Estimated by a model fitted to DFT

SiO2 (P3221), interstitial B diffusion, α-quartz, charge +1 | estimated HSE06 | long-range migration barrier: 1.4 eV